Machine-learning estimates, not calculations

Task: estimate the surrogate HSE06 hybrid DFT result for the (Cu_Zr–W_Zr) defect complex in monoclinic zirconium dioxide (remark: shallow levels aren't counted).
Answer: charge-state transition level (3+/2+) referenced to the VBM 0.2 eV

Q: What does ML-predicted HSE06 hybrid DFT give for the (Nb_Si–Cr_i) defect complex in β-silicon nitride (remark: shallow levels aren't counted)?
A: The charge-state transition level (2-/3-) under the CBM is 0.1 eV.

Q: What does estimated HSE06 hybrid DFT give for the complex formed by Hf replacing Ga and vanadium in an interstitial position in zinc blende gallium phosphide (remark: shallow levels aren't counted)?
A: The charge-state transition level (3+/2+) referenced to the VBM is 0.24 eV.

Q: What does ML-predicted HSE06 hybrid DFT give for the (Cd_Hf–Si_Hf) defect complex in hafnia (HfO2) (Pca21, orthorhombic) (remark: shallow levels aren't counted)?
A: The charge-state transition level (2-/3-) referenced to the VBM is 5.33 eV.

Task: estimate the surrogate HSE06 hybrid DFT result for the (Ge_Si–K_Si) defect complex in alpha-quartz silica (P3221, trigonal).
Answer: complex binding energy for Ge_Si⁰ + K_Si²⁻ → (Ge_Si–K_Si)²⁻ (positive means attraction) 0.26 eV

Q: What does estimated HSE06 hybrid DFT give for the (H_i–Na_i) defect complex in alpha-tin monoxide (P4/nmm, tetragonal)?
A: The complex binding energy for H_i⁺ + Na_i⁺ → (H_i–Na_i)²⁺ (positive means attraction) is -0.05 eV.

Q: What does ML-HSE06 hybrid DFT give for Mo on In's site next to interstitial Fe in bixbyite In2O3 (Ia-3)?
A: The complex binding energy for neutral pair from neutral constituents (positive means attraction) is 0.27 eV.

Task: estimate the ML-HSE06 hybrid DFT result for Mg on Si's site next to P on Zr's site in ZrSiO4 (I41/amd).
Answer: complex binding energy for Mg_Si⁰ + P_Zr⁺ → (Mg_Si–P_Zr)⁺ (positive means attraction) 1.42 eV

Q: What does ML-predicted HSE06 hybrid DFT give for the (Fe_Ga–C_i) defect complex in monoclinic gallium(III) oxide?
A: The complex binding energy for Fe_Ga⁰ + C_i²⁺ → (Fe_Ga–C_i)²⁺ (positive means attraction) is 0.04 eV.

Task: estimate the ML-HSE06 hybrid DFT result for the (Vac_O–Li_i) defect complex in α-aluminum oxide.
Answer: complex binding energy for Vac_O⁻ + Li_i⁺ → (Vac_O–Li_i)⁰ (positive means attraction) 2.45 eV

Task: estimate the ML-HSE06 hybrid DFT result for the (Hf_W–Mg_W) defect complex in 2H-tungsten disulfide (remark: shallow levels aren't counted).
Answer: charge-state transition level (-/2-) referenced to the VBM 0.74 eV

Task: estimate the ML-predicted HSE06 hybrid DFT result for diffusion of interstitial La in rhombohedral yttrium oxyfluoride (R-3m, rhombohedral) (charge state +3).
Answer: migration barrier 2.45 eV

Q: What does estimated HSE06 hybrid DFT give for Fe migration by the vacancy mechanism in SiC (F-43m) (3C, on C's site, paired with a vacancy of C, charge +3)?
A: The migration barrier is 6.17 eV.

Q: What does surrogate HSE06 hybrid DFT give for Cd on Ga's site next to Re on Ga's site in wurtzite GaN (P63mc)?
A: The complex binding energy for neutral pair from neutral constituents (positive means attraction) is 2.77 eV.

Task: estimate the estimated HSE06 hybrid DFT result for the (Nb_Ce–Li_i) defect complex in ceria (cerium dioxide) (Fm-3m, cubic).
Answer: complex binding energy for Nb_Ce²⁺ + Li_i⁺ → (Nb_Ce–Li_i)³⁺ (positive means attraction) 0.2 eV

Task: estimate the surrogate r2SCAN meta-GGA result for O migration by the vacancy mechanism in TiSi2 (Fddd) (C54, on Si's site, paired with a vacancy of Si).
Answer: migration barrier 1.06 eV

Q: What does estimated HSE06 hybrid DFT give for diffusion of interstitial Ta in zircon-type hafnium silicate (I41/amd, tetragonal) (charge state +3)?
A: The migration barrier is 0.67 eV.

Q: What does ML-HSE06 hybrid DFT give for Ca on Si's site next to a vacancy of O in Si2N2O (Cmc21)?
A: The complex binding energy for Ca_Si⁻ + Vac_O⁰ → (Ca_Si–Vac_O)⁻ (positive means attraction) is 2.68 eV.

Q: What does ML-HSE06 hybrid DFT give for Si on O's site next to interstitial Li in HfZrO4 (Pc) (an ordered alloy)?
A: The complex binding energy for Fermi energy at mid-gap (positive means attraction) is 0.05 eV.

Q: What does estimated HSE06 hybrid DFT give for Sc migration by the interstitial mechanism in SnO2 (P42/mnm) (rutile, charge +3)?
A: The migration barrier is 0.54 eV.

Task: estimate the ML-predicted HSE06 hybrid DFT result for the (In_Sr–Zn_Ti) defect complex in antiferrodistortive STO.
Answer: complex binding energy for neutral pair from neutral constituents (positive means attraction) 2.68 eV

Task: estimate the ML-predicted HSE06 hybrid DFT result for In on La's site next to P on O's site in hexagonal La2O3 (P-3m1).
Answer: complex binding energy for In_La²⁻ + P_O⁻ → (In_La–P_O)³⁻ (positive means attraction) 0.54 eV

Task: estimate the surrogate HSE06 hybrid DFT result for the (Ca_Y–Sn_Y) defect complex in cubic yttria.
Answer: complex binding energy for neutral pair from neutral constituents (positive means attraction) 4.26 eV

Task: estimate the ML-HSE06 hybrid DFT result for the (K_W–Ti_W) defect complex in 2H-tungsten diselenide (remark: shallow levels aren't counted).
Answer: charge-state transition level (-/2-) referenced to the VBM 0.92 eV

Task: estimate the ML-estimated r2SCAN meta-GGA result for vacancy-mediated Nb diffusion on the Si sublattice in diamond-cubic silicon (Fd-3m, cubic) (charge state -1).
Answer: migration barrier 2.05 eV

Q: What does ML-predicted HSE06 hybrid DFT give for the (Na_Be–P_O) defect complex in wurtzite beryllium oxide (P63mc, hexagonal)?
A: The complex binding energy for neutral pair from neutral constituents (positive means attraction) is 3.62 eV.

Q: What does estimated HSE06 hybrid DFT give for Cl on As's site next to Mg on Ga's site in zinc-blende GaAs (F-43m) (remark: shallow levels aren't counted)?
A: The charge-state transition level (+/-) under the CBM is 0.12 eV.

Task: estimate the surrogate r2SCAN meta-GGA result for diffusion of interstitial Bi in zinc blende cadmium telluride (F-43m, cubic) (charge state +1).
Answer: migration barrier 0.78 eV

Task: estimate the ML-predicted HSE06 hybrid DFT result for Si on In's site next to interstitial Na in zinc-blende InP (F-43m).
Answer: complex binding energy for Fermi energy at the conduction band edge (positive means attraction) -0.4 eV

Q: What does surrogate HSE06 hybrid DFT give for Ga on O's site next to Si on O's site in Cu2O (Pn-3m) (remark: shallow levels aren't counted)?
A: The charge-state transition level (+/-) referenced to the VBM is 1.18 eV.

Task: estimate the ML-HSE06 hybrid DFT result for the (B_C–Ni_i) defect complex in diamond (carbon).
Answer: complex binding energy for Fermi energy at the conduction band edge (positive means attraction) -0.42 eV

Q: What does ML-predicted HSE06 hybrid DFT give for Sr on B's site next to interstitial Mn in h-BN (P63/mmc)?
A: The complex binding energy for Fermi energy at the valence band edge (positive means attraction) is 0.72 eV.